Machine-learning estimates, not calculations

[ML-estimated r²SCAN+rVV10] CsAu(110) covered by Li(111) (remark: this method failed a lab check: work of separation): W_sep = 0.77 J m⁻²
[ML-estimated r²SCAN+rVV10] PtSi(100) covered by TbZn(110): W_sep = 3.08 J m⁻²
[ML-estimated r²SCAN+rVV10] Sr3P4(100) covered by GaAs(100): W_sep = 1.83 J m⁻²
[ML-estimated r²SCAN+rVV10] CuBS2(101) covered by CdP2(010): W_sep = 0.85 J m⁻²
[ML-estimated r²SCAN+rVV10] CoO(100) covered by LaS(100) (remark: this method failed a lab check: work of separation): W_sep = 0.93 J m⁻²
[ML-estimated r²SCAN+rVV10] CoSn(20-21) covered by Ta2GaC(0001): W_sep = 4.06 J m⁻²
[ML-estimated r²SCAN+rVV10] Ag2BaGeS4(110) covered by In4Sn3O12(100): W_sep = 1.37 J m⁻²
[ML-estimated r²SCAN+rVV10] Bi4Te3(10-14) covered by Mo(110) (remark: this method failed a lab check: work of separation): W_sep = 2.56 J m⁻²
[ML-estimated r²SCAN+rVV10] P-3m1 SrMg2As2(0001) on Pnma La2TiO5(001): W_sep = 1.47 J m⁻²
[ML-estimated r²SCAN+rVV10] TbAs(100) covered by Ti(10-11): W_sep = 2.59 J m⁻²
[ML-estimated r²SCAN+rVV10] cubic ZnS(110) covered by Nb2GaC(0001) (remark: this method failed a lab check: work of separation): W_sep = 2.84 J m⁻²
[ML-estimated r²SCAN+rVV10] FeSi(110) covered by YCu5(0001) (remark: this method failed a lab check: work of separation): W_sep = 3.43 J m⁻²
[ML-estimated r²SCAN+rVV10] Zr(10-11) covered by IrGe4(10-11): W_sep = 3.68 J m⁻²
[ML-estimated r²SCAN+rVV10] Ru(0001) covered by MoSi2(101): W_sep = 4.57 J m⁻²
[ML-estimated r²SCAN+rVV10] MgAu(110) covered by Zr3Si(110): W_sep = 2.8 J m⁻²
[ML-estimated r²SCAN+rVV10] Nb3Si2(111) covered by TbHg(100): W_sep = 3.03 J m⁻²
[ML-estimated r²SCAN+rVV10] ScAl3(110) covered by YbHg(110): W_sep = 2.04 J m⁻²
[ML-estimated r²SCAN+rVV10] RbSmO2(10-14) covered by TaB2(0001) (remark: this method failed a lab check: work of separation): W_sep = 1.31 J m⁻²
[ML-estimated r²SCAN+rVV10] CuS2(110) covered by Au(110): W_sep = 1.3 J m⁻²
[ML-estimated r²SCAN+rVV10] Im-3m Ta(110) on I-42d CuBS2(101) (remark: this method failed a lab check: work of separation): W_sep = 3.04 J m⁻²
[ML-estimated r²SCAN+rVV10] NbIr(100) covered by NbB2(10-11): W_sep = 4.1 J m⁻²
[ML-estimated r²SCAN+rVV10] Cmcm ZrSi2(010) on P-3m1 Co2AlSi2(01-11): W_sep = 3.18 J m⁻²
[ML-estimated r²SCAN+rVV10] MoP2(021) covered by DyH2(111): W_sep = 2.06 J m⁻²
[ML-estimated r²SCAN+rVV10] Ir(110) covered by ScPt(110): W_sep = 4.6 J m⁻²